crystal, space group, case, method, remark, result
Zr₂SiC, P6₃/mmc, (0001) face, ML-r2SCAN, -, electron work function 4.7 eV
HfVO₃, R3c, (123̄2) face, ML-RPBE, -, E_ads of CO (RPBE) -1.2 eV
NaNb₂O₄, Pmmn, -, ML-r2SCAN, -, ΔEf -2.6 eV atom⁻¹
amorphous Ba57Mg43 oxynitride with 25% N, -, -, ML-r2SCAN+rVV10, a learned potential made the glass, E_form -2.2 eV atom⁻¹
SrTa₂NbZn₂P₂O₁₆, P1, -, ML-r2SCAN, -, G 43 GPa
ZnAlAsS, R3m, Mg on Al's site, "an ML model of the study of a defect (r2SCAN, against HSE06's band edges)", further charges may be stable, "defect formation energy (DFE) with EF at the center of the band gap, under defect-favoring growth conditions 1.0 eV"
LuCuTe₂, P3m1, -, ML-r2SCAN, without LO-TO splitting, ω_max(Γ) 167 cm⁻¹
Mg₄Al₄SbAs₃Te₄, P222₁, (110) face, ML-r2SCAN+rVV10, -, ionization energy 5.5 eV
"amorphous Ge–Si–Te–Se (31 at.% Ge, 15 at.% Si, 20 at.% Te and 34 at.% Se)", -, -, ML-r2SCAN+D3, a learned potential made the glass, estimated gap without tail states 1.4 eV
Mo(110)/ML ZrS₃ junction, -, -, ML-r2SCAN+rVV10, -, unrelaxed W_sep 5.0 J m⁻²
amorphous Te–Se (31 at.% Te and 69 at.% Se), -, -, ML-r2SCAN with HSE06's shift, a learned potential made the glass; this method failed a lab check, estimated optical band gap (Tauc) 0.9 eV
Ga₂AsP(001)/PtGe interface, -, -, ML-r2SCAN with HSE06 band edges, this method failed a lab check, electron barrier height 1.2 eV
brownmillerite Ca₂Al₂O₅, -, "native oxygen interstitial (Oᵢ), in the growth that favours it most", ML-r2SCAN with HSE06 band edges, further charges may be stable, defect formation enthalpy with the Fermi energy at midgap 0.1 eV
Al₂UO₆, P3̄1m, "neutral oxygen vacancy defect (Vac(O)), O-rich", ML-r2SCAN, -, ΔEf 4.3 eV
InFe4P4, I4/m, (121) surface, ML-r2SCAN, -, surface energy 0.8 J m⁻²
Pb2GeTe3, P6422, -, ML-r2SCAN+rVV10, -, hole effective mass 0.26 m0
"junction between KNbO₃ and La₀.₅Bi₀.₅GaO₃, coherently strained to (001)-oriented LaSc₀.₅In₀.₅O₃", -, -, an ML model of a dielectric-dependent hybrid+SOC, this method failed a lab check, CBO (La₀.₅Bi₀.₅GaO₃ relative to KNbO₃) 1.5 eV
PdGa, P4/mmm, (101) face, ML-RPBE, -, E_ads of HCOO (RPBE) -0.6 eV
Co(0001)–rutile-structured SiO₂(110) interface, -, -, ML-r2SCAN+rVV10 with HSE06 band edges, -, electron barrier height 3.7 eV
Zr2Ru3Sb2, R3m, at 300 K, ML-r2SCAN, -, lattice contribution to thermal conductivity in the isotopically pure limit 12 W/m·K
In0.5625Al0.4375As/Zn0.0625Cd0.9375Se on InP(001), -, -, ML-HSE06+SOC, this method failed a lab check, VBO (In₀.₅₆₂₅Al₀.₄₃₇₅As relative to Zn₀.₀₆₂₅Cd₀.₉₃₇₅Se) 0.5 eV
CuAlTeS, Cc, "(010) face, from the bulk band edges", ML-r2SCAN, -, ionization energy 5.3 eV
CdP₆ON₁₀, C2/m, "(111) face, from the bulk band edges", ML-r2SCAN, -, ionization energy 6.6 eV
a-Ge₀.₉In₀.₁O₁.₉₅/4H-SiC heterojunction, -, -, ML-r2SCAN with hybrid band edges, a learned potential made the glass; this method failed a lab check, conduction band offset (Ge₀.₉In₀.₁O₁.₉₅ minus 4H-SiC) -0.4 eV